Predictions of a model fitted to DFT for known or invented materials (not simulated directly).

ML-r2SCAN with HSE06 band edges run on calcium magnesium silicide (space group Pnma), Co replacing Mg (Co_Mg) (remark: further charges may be stable) finished: ε(0/-) − E_v = 0.07 eV
ML-r2SCAN with HSE06 band edges run on BaLa2O4 (space group Fd-3m), Mg replacing La (Mg_La) (remark: further charges may be stable) finished: ε(0/-) − E_v = 1.09 eV
ML-r2SCAN with HSE06 band edges run on scandium(III) nitride (space group Fm-3m), Co replacing Sc (Co_Sc) (remark: further charges may be stable) finished: ε(0/-) − E_v = 0.47 eV
ML-HSE06 run on Sr3Mg2Ag2N4 (space group P-3m1), Li on Mg's site (remark: further charges may be stable) finished: ε(0/-) − E_v = 0.16 eV